Rough figures, taken from calculations and perturbed at random

zinc-blende cadmium telluride, H_i diffusion, singly positive
functional: approximate DFT-r2SCAN
3D migration barrier: 0.79 eV

HfZrO4 [Pc], Ta on Hf's site next to Y on Hf's site, an ordered alloy
functional: approximate DFT-HSE06
pair binding energy for Ta_Hf (q = +1) + Y_Hf (q = 0) ⇌ (Ta_Hf-Y_Hf) (q = +1) (> 0 is attractive): -0.12 eV

zircon (ZrSiO4), complex formed by a zirconium-site vacancy and interstitial hydrogen
functional: approximate DFT-HSE06
remark: v_Zr(-4) may not be converged
pair binding energy for V_Zr (q = -4) + H_i (q = +1) ⇌ (V_Zr-H_i) (q = -3) (> 0 is attractive): 2.99 eV

diamond cubic silicon, complex formed by substitutional arsenic and substitutional nitrogen
functional: approximate DFT-HSE06
pair binding energy for As_Si (q = +1) + N_Si (q = -1) ⇌ (As_Si-N_Si) (q = 0) (> 0 is attractive): 1.88 eV

cubic yttrium oxide [Ia-3, cubic], complex formed by interstitial hydrogen and an oxygen self-interstitial
functional: approximate DFT-HSE06
pair binding energy for H_i (q = +1) + O_i (q = -2) ⇌ (H_i-O_i) (q = -1) (> 0 is attractive): 1.07 eV

Al2O3 [C2/m], Sb migration by the interstitial mechanism, θ-phase, charge -1
functional: approximate DFT-r2SCAN
migration energy barrier along the [0 1 0] direction: 0.61 eV

α-quartz silica [P3_221, trigonal], complex formed by carbon on the oxygen site and nitrogen on the oxygen site
functional: approximate DFT-HSE06
remark: C_O–N_O(-1) has rearranged away from the named sites; C_O–N_O(-1) may not be converged
pair binding energy for C_O (q = 0) + N_O (q = -1) ⇌ (C_O-N_O) (q = -1) (> 0 is attractive): 1.14 eV

wurtzite gallium nitride [P6_3mc, hexagonal], complex formed by arsenic on the nitrogen site and sulfur on the nitrogen site
functional: approximate DFT-HSE06
pair binding energy for Fermi level in the middle of the gap (> 0 is attractive): 0.23 eV

monoclinic HfO2 [P21/c], Zr on Hf's site next to a vacancy of Hf
functional: approximate DFT-HSE06
remark: the host may rearrange around Zr_Hf–v_Hf(+1); a lower state of Zr_Hf–v_Hf(+1) may be missing; v_Hf(+1) can rearrange into a lower defect; the host may rearrange around v_Hf(+1); a lower state of v_Hf(+1) may be missing
pair binding energy for Zr_Hf (q = 0) + V_Hf (q = +1) ⇌ (Zr_Hf-V_Hf) (q = +1) (> 0 is attractive): -0.25 eV

hexagonal lanthanum oxide, Cu_i diffusion, doubly positive, unpaired electrons: 1
functional: approximate DFT-r2SCAN
remark: The lowest form's or the saddle's largest moves, in the smaller cell and then in HSE06, add up to over 0.8 Å, so HSE06's value is less sure
migration barrier in the (0 0 1) plane: 1.03 eV

2H-MoS2 [P63/mmc], Cl on S's site next to Se on S's site
functional: approximate DFT-HSE06
remark: Cl_S–Se_S(0) has its parts in two layers
pair binding energy for neutral pair from neutral constituents (> 0 is attractive): -0.29 eV

monoclinic zirconia [P2_1/c, monoclinic], complex formed by aluminum on the zirconium site and tantalum on the zirconium site
functional: approximate DFT-HSE06
trap level Et − Ev (0/-): 4.73 eV